Formula & Symmetry & Method & Average linear thermal expansivity at room temperature [ppm/K] \\
\hline
Rb2BaHfO4 & P2/c & ML-r2SCAN & 14.0 \\